Rough figures, taken from calculations and perturbed at random

{"compound": "anatase TiO2", "space_group": "I41/amd", "system": "F on the O sublattice with N occupying one O site as its nearest neighbour", "method": "approximate HSE06", "remark": "F_O–N_O(+6) has rearranged away from the named sites; F_O–N_O(+6) may not be converged", "binding energy when E_F lies at mid-gap [eV]": -0.11}
{"compound": "CaF2", "space_group": "Fm-3m", "system": "O on F's site next to interstitial F", "method": "approximate HSE06", "binding energy at E_F = mid-gap [eV]": 0.13}
{"compound": "4H-SiC", "system": "nearest-neighbor pair of a V_Si vacancy and Sc replacing a Si atom", "method": "approximate HSE06", "remark": "Sc_Si–v_Si(0) can rearrange into a lower defect; the host may rearrange around Sc_Si–v_Si(0); Sc_Si–v_Si can rearrange into a lower defect; v_Si can rearrange into a lower defect", "complex binding energy for total charge 0 [eV]": 0.8}
{"compound": "monoclinic Ga2O3", "system": "nearest-neighbor pair of a Zr_Ga substitution and a C_O substitution", "method": "approximate HSE06", "binding energy (positive if they attract) (C_O(-2) + Zr_Ga(+1) → C_O–Zr_Ga(-1)) [eV]": 1.25}